Estimated by a model fitted to DFT

a Ru2B3(10-12)/NaInS2(10-14) junction was studied in estimated r2SCAN+rVV10 (remark: this method failed a lab check: work of separation), where its work of separation equals 1.29 J/m².